Output of a DFT surrogate for known or invented materials (not first-principles results)

formula  space group  system  functional  remark  result
amorphous In0.45Hf0.28Al0.17Zn0.1O1.59  -  -  ML-DFT (r2SCAN)  a learned potential made the glass  static k value 15.7
rhombohedral Sr3In(BO3)3  #148  pair of Sr_In and In_Sr antisite defects, charge: 0  ML-DFT (r2SCAN)  -  swap energy ΔE_swap for two nearby atoms 1.35 eV
trigonal Li2Ca8O9  #164  Ca-site vacancy, in the growth that favours it most  ML-r2SCAN with HSE06 band edges  further charges may be stable  formation energy (EF = Eg/2) 0.02 eV
orthorhombic LiPu7O23  #61  -  ML-DFT (r2SCAN)  -  E_form -2.51 eV atom⁻¹
Zn0.375Cd0.625Se/AlAs0.5Sb0.5 on AlAs0.25Sb0.75(001)  -  -  ML-HSE06 + SOC  this method failed a lab check  conduction band discontinuity ΔEc (positive if higher in AlAs0.5Sb0.5) 0.81 eV
Y on ZnO(0001)  -  -  ML-DFT (r2SCAN)  -  interface energy E_int -7.10 J m⁻²
monoclinic Cu2GeS3(010) contacted by C49 ZrSi2(010)  -  -  ML-r2SCAN+rVV10 with HSE06 band edges  this method failed a lab check  Schottky barrier Φn 0.45 eV
amorphous Si95Se5 oxide  -  -  ML-r2SCAN+rVV10  a learned potential made the glass  formation energy per atom (E_form) -2.92 eV atom⁻¹
hexagonal CdS (cadmium sulphide)  #186  (10-10) slab  ML-r2SCAN+rVV10  -  IP 6.15 eV
amorphous SiO2/HfO2 with an oxide layer of 50% Ca and 50% Ta  -  -  ML-DFT (r2SCAN)  a learned potential made the glass; this method failed a lab check; the HfO2 is largely crystalline  shift in threshold voltage -0.472 V
a-ZrO2 with a crystalline Sc3Zr overlayer  -  -  ML-DFT (r2SCAN)  a learned potential made the glass; this method failed a lab check  Φm,eff 3.48 eV
orthorhombic PdHg2  #65  (311) slab  ML-DFT (r2SCAN)  -  surface energy 0.57 J m⁻²
LaScO3/Ba0.5Sr0.5TiO3 on SrTiO3(001)  -  -  an ML model of a dielectric-dependent hybrid + SOC  this method failed a lab check  valence band discontinuity ΔEv (positive if higher in LaScO3) -0.22 eV
NaCoHP2O7  P1  -  ML-r2SCAN+U and HSE06  -  high-frequency dielectric constant 2.59
Ba2ZnGe2O7  P-421m  Ni on Zn's site  ML-r2SCAN with HSE06 band edges  further charges may be stable  charge-state transition level (+/0) referenced to the VBM 2.00 eV
Sc2CoSi  Ama2  -  ML-DFT (r2SCAN)  -  elastic shear modulus 46.6 GPa
amorphous In0.4Ga0.37Sn0.23Ox  -  -  ML-r2SCAN+rVV10  a learned potential made the glass  formation energy per atom (E_form) -1.85 eV atom⁻¹
orthorhombic BiNbO4(010) contacted by monoclinic Nb2Se(001)  -  -  ML-r2SCAN+rVV10 with HSE06 band edges  this method failed a lab check  Schottky barrier Φn 1.20 eV
amorphous Si0.45Mg0.45B0.1O1.5  -  -  ML-DFT (r2SCAN)  a learned potential made the glass  static k value 6.55
monoclinic Fe(VO2)(VO3)4  #14  -  ML-r2SCANh  -  high-frequency dielectric constant 4.22
amorphous Ta0.83Y0.17O2.33  -  -  ML-r2SCAN+rVV10  a learned potential made the glass  formation energy per atom (E_form) -3.16 eV atom⁻¹
monoclinic Sr15AgTl8O24  #5  -  ML-r2SCAN+U  -  K0 85 GPa
tetragonal Y2Mg4Zn14Cu5Ag2  #123  (110) slab  ML-DFT (r2SCAN)  -  surface energy 1.19 J m⁻²
cubic CdS(110) deposited on quartz-type AlAsO4(01-12)  -  -  ML-r2SCAN+rVV10  this method failed a lab check  separation work 0.84 J m⁻²